# Values estimated by a neural network (not simulated directly)

ML-r²SCAN run on melt-quenched amorphous Si22.2K16.4Na5.8O55.6 (remark: a learned potential made the glass) finished: static relative permittivity εr = 6.25
ML-r²SCAN run on LiZnGa8Cu7Au3 (space group P-1) finished: plasma frequency = 5.79 eV
ML-r²SCAN+U+rVV10 run on Rb2LiTiCl6 (rubidium lithium titanium chloride) (space group C2/m) finished: hole effective mass mp* = 10.8 m_e
ML-r²SCAN+rVV10 run on amorphous Ge65Se15S12Bi8 (remark: a learned potential made the glass) finished: formation energy = 0.01 eV atom⁻¹